Q: What does ML-r²SCAN give for YHo3Pb3O12 [Fd-3m] (at 300 K)?
A: The median v_g of heat-carrying phonons is 2.7 km s⁻¹.

Task: estimate the ML-r2SCAN+rVV10 with HSE06 band edges result for a tellurium antisite on the selenium site (TeSe) in ZnAl2TeSe3 [P1] (growth conditions most conducive to defect formation) (remark: further charges may be stable).
Answer: E_form at the VBM (q = +1) 0.0 eV

Q: What does ML-r2SCAN+U shifted to the HSE06 gap give for SrCoF5 [C2/c]?
A: The constringence is 37.

Q: What does ML-r²SCAN give for Al2Bi3Sb [Cmmm]?
A: The single-crystal elastic constant C66 is 12 GPa.